an ML model of a learned potential gives amorphous Al44Sb33Ta18Y5 oxide a dens. of 4.64 g/cm^3.